Surrogate-model predictions

crystal, symmetry, case, functional, remark, result
zinc-blende BAs, -, complex of S replacing an As atom and interstitial H, ML-estimated HSE06, shallow levels aren't counted, transition level above valence band (+1/0) 0.12 eV
monoclinic ZrO2, P21/c, interstitial Fe next to interstitial Li, ML-predicted HSE06, shallow levels aren't counted, transition level above valence band (+1/-1) 4.88 eV